Estimates, from a fitted model

Columns: ML-estimated formation enthalpy [eV/atom]; ML-estimated total thermal conductivity [W/(m K)]; ML-estimated volume per atom [Å³]; ML-estimated Young's modulus [GPa]
SrZr0.99Ti0.01Si3O9, -3.35 2.7 13.5 152
Ba2FeO3F, -2.87 2.7 16.1 99
Yb4Sn3, -0.75 2.7 29 66
Mg2Fe3I13, -0.59 0.73 36 20.7
Na2H2SeS5, -0.47 1.0 20 19.4
CeO6Zr2, -3.73 4.8 12.5 206
Mn3Fe2(SiS4)3, -0.85 1.7 19.7 71
Nb0.98Ta0.02O2, -2.78 2.7 11.7 238
NbSi0.4Cu1.6, -0.27 14 13.8 238
Sm4Co3H3O12, -2.45 2.6 10.4 173
SiS2O4, -1.73 4.4 14.7 52
La5O4(TeO3)2Br3, -2.87 1.7 19.0 74
bismuth monosulfide, -0.30 0.9 27 45.4
Rb3HBr2F14, -1.67 0.59 16.7 17.8
phosphorus trifluoride, -2.43 1.7 17.5 9.2
LiH3F4, -2.07 2.8 8.9 30.4
Sc5Si4, -0.89 3.6 18.8 150
H3AsO4 (space group P-43n), -1.18 2.8 10.6 33.5
BrF2NaO2, -1.10 1.1 15.4 30.3
CsBrO2F2 (space group Cmcm), -1.20 0.63 21 17.0
GdAg3Cl6, -1.41 0.40 25 21.1
Ti4Al (space group P63/mmc), -0.19 9 16.9 137
NiSnS3, -0.51 2.7 19.2 70
YRu2, -0.26 14 17.7 120
SrLaAl3, -0.45 17 25 83
HfBi, -0.44 10 25 116
SbH3, 0.28 5.5 17.6 11.4
Sr2GdCoN3, -1.00 2.7 17.5 110
Sr3Ga2I2O5, -2.54 1.8 20 74
NaNbS3, -1.14 1.4 21 46.7
Ga1.61Ag1.39, -0.02 44 17.2 79
Pb2BrCl6, -0.85 0.52 29 18.1